Estimated by a model fitted to DFT

Q: What does ML-HSE06 give for Mg on Ga's site next to a vacancy of N in wurtzite GaN (space group P63mc)?
A: The binding energy E_b (positive = bound) for Mg_Ga⁻¹ + Vac_N⁺¹ -> (Mg_Ga-Vac_N)⁰ is 0.95 eV.